Calculated results with some random noise added

crystal & symmetry & case & theory & ε(-3/-2) − E_v [eV] \\
\hline
monoclinic hafnium oxide & P21/c & Ca atom occupying a Hf lattice site complexed with a Ti atom occupying a Hf lattice site & approximate hybrid DFT (HSE06) & 4.58 \\